Values estimated by a neural network for real and hypothetical materials

ML-r2SCAN+rVV10 run on Sr2W2N5 (C2/m), (010)-oriented surface finished: work function = 2.41 eV
ML-r²SCAN run on Hf4Zr3N (P1), (01-1) surface finished: work function = 3.65 eV
ML-r²SCAN run on Li2ZrBi2 (P-3m1), (20-21)-oriented surface finished: work function = 3.65 eV
ML-r²SCAN run on LiPd2Cu2 (R-3m), (10-11)-oriented surface finished: work function = 3.89 eV